# Estimates from a network trained on simulations for possibly hypothetical materials (not simulated directly)

When triclinic MgCu3Cl8 in No. 1 is calculated with ML-DFT-r2SCAN, the mean electron mass is 15.9 m_e.
We ran ML-DFT-r2SCAN on Co55Ga19Sb12B14 amorphous alloy (remark: a learned potential made the glass) and found that its density is 8.10 g/cm³.